| Crystal | Space group | Case | Theory | Work function [eV] |
|---|---|---|---|---|
| Ta6Pt7Al16(211) surface | Fm-3m | - | ML-r2SCAN | 4.43 |
| Cu5InSn3(11-22) surface | P63/mcm | - | ML-PBEsol | 4.41 |
| Li6Rh5Fe(111) surface | Cmmm | - | ML-r2SCAN | 3.28 |
| Co5Al8(110) surface | I-43m | - | ML-r2SCAN+D4 | 4.54 |
| W2Si | Fddd | (101) surface | ML-r2SCAN+rVV10 | 4.58 |
| Nb2OsIn2 | P-62m | (10-10) surface | ML-r2SCAN | 4.28 |
| ZrCoGa(111) surface | P4/nmm | - | ML-r2SCAN | 4.15 |
| Zr4NbN5(01-18) surface | R-3m | - | ML-r2SCAN | 2.37 |
| MgTi3CN3(110) surface | Pm-3m | - | ML-r2SCAN | 3.12 |
| SrMo6Te8 | R-3 | (10-11) surface | ML-r2SCAN+rVV10 | 4.50 |
| Pd4AlSi(112) surface | Pnma | - | ML-r2SCAN | 4.76 |
| ScZn(211) surface | Pm-3m | - | ML-r2SCAN+rVV10 | 3.60 |
| Nd2TbTaN4 | C2/c | (110) surface | ML-PBEsol | 2.40 |
| Ca5Sr4 | P21/c | (001) surface | ML-r2SCAN | 2.69 |
| Ca2CuAg | Amm2 | (001) surface | ML-r2SCAN | 2.60 |
| CeB2C2(100) surface | P4/mbm | - | ML-r2SCAN | 2.69 |